These calculated values have been blurred a little, so none is exact.

In the case of a substitutional C impurity (Ge or Si site) at the Si0.5Ge0.5-on-Si(001) interface (1.69·10¹⁴ at./cm²) (remark: the alloy is an ordered stand-in), the segregation energy (from the interior of Si) from approximate r2SCAN meta-GGA is about -0.09 eV.
Here the segregation energy (from the interior of GaAs) for Sb in place of As at the interface of Al0.25Ga0.75As on GaAs(001) (1.56×10¹⁴ per cm²) is given by approximate HSE06 hybrid DFT as about -0.1 eV.
The approximate r2SCAN meta-GGA prediction for the segregation energy (from the interior of Si) of a substitutional Se impurity (Ge or Si site) at the Si0.5Ge0.5-on-Si(001) interface (0.84·10¹⁴ at./cm²) (remark: the alloy is an ordered stand-in) is about -0.03 eV.
Within the approximate r2SCAN meta-GGA approximation, the segregation energy (from the interior of Al0.25Ga0.75As) for the Cd-for-Al or Cd-for-Ga substitution at the heterointerface of Al0.25Ga0.75As on (001)-oriented GaAs (1.56·10¹⁴ at./cm²) takes the value about 0.0 eV.
The short answer is that the approximate HSE06 hybrid DFT segregation energy (from the interior of Si0.75Ge0.25) for F as an interstitial at the interface of Si on Si0.75Ge0.25(001) (1.66×10¹⁴ per cm²) (remark: the alloy is an ordered stand-in) is -0.02 eV.
The value we adopt for the approximate r2SCAN meta-GGA segregation energy (from the interior of Si0.75Ge0.25) of the Si/Si0.75Ge0.25(001) heterostructure with As replacing an interfacial Ge or Si atom (1.66·10¹⁴ at./cm²) (remark: the alloy is an ordered stand-in) is 0.01 eV.
The value we adopt for the approximate r2SCAN meta-GGA segregation energy (from the interior of Ge) of Cu as an interstitial at the interface of GaAs on Ge(110) (1.46×10¹⁴ per cm²) (remark: another sort of site lies lower) is about 0.0 eV.
Result for the Be-for-Ga or Be-for-In substitution at the heterointerface of In0.25Ga0.75As on (001)-oriented GaAs (1.56·10¹⁴ at./cm²), approximate HSE06 hybrid DFT level, segregation energy (from the interior of GaAs): -0.11 eV.
Result for a substitutional Sn impurity (Ge or Si site) at the Si0.75Ge0.25-on-Si(110) interface (1.19·10¹⁴ at./cm²) (remark: the alloy is an ordered stand-in), approximate r2SCAN meta-GGA level, segregation energy (from the interior of Si): -0.04 eV.
The segregation energy (from the interior of In0.25Ga0.75N) for Sc in place of Ga or In at the interface of In0.25Ga0.75N on GaN(0001) (0.95×10¹⁴ per cm²) (remark: a nearly equal site gives another shift), according to approximate r2SCAN meta-GGA, is -0.03 eV.
Estimated segregation energy (from the interior of Ge) for Ge on (001)-oriented Si0.25Ge0.75 with As occupying Ge or Si lattice sites at the interface (1.59·10¹⁴ at./cm²) (remark: the alloy is an ordered stand-in) (approximate r2SCAN meta-GGA): -0.1 eV.
Note on a substitutional Bi impurity (Ge or Si site) at the Si0.5Ge0.5-on-Si(001) interface (1.69·10¹⁴ at./cm²) (remark: the alloy is an ordered stand-in): segregation energy (from the interior of Si0.5Ge0.5) with approximate r2SCAN meta-GGA is about -0.1 eV.
